At the ML-DFT-r2SCAN level, BaCa2V2O8 (P21/c) (at 300 K) shows a κ$_L$ of 1.16 W m⁻¹ K⁻¹.